Properties predicted by machine learning (not calculations).

formula  symmetry  functional  hole mass [m_e]
RbGeBr5Cl  Fmmm, no. 69  ML-r²SCAN+rVV10  1.46